TiC/ZnO(10-10) by ML-r²SCAN with HSE06 band edges (remark: this method failed a lab check) => n-type barrier height -0.21 eV
GaAl7N8 (Cm), Si_Ga center by ML-r²SCAN with HSE06 band edges (remark: further charges may be stable) => (+/0) defect level above the top of the valence band 5.19 eV
Y3AuIn5 (P-62m), In–Au antisite pair, charge: 0 by ML-r²SCAN => close anti-site pair energy 0.51 eV
In0.5Ga0.5As0.625Sb0.375/In0.1875Al0.0625Ga0.75Sb on InP(001) by ML-HSE06 with spin–orbit coupling (remark: this method failed a lab check) => CBO (In0.1875Al0.0625Ga0.75Sb − In0.5Ga0.5As0.625Sb0.375) 0.58 eV